tetragonal CsRaBiTeO6 in P4/nmm was studied in ML-DFT (r2SCAN), where its electronic permittivity equals 4.79. Within ML-DFT (r2SCAN), monoclinic Al9Si14MoBr7O34 in Pm is found to have an electronic permittivity of 2.91.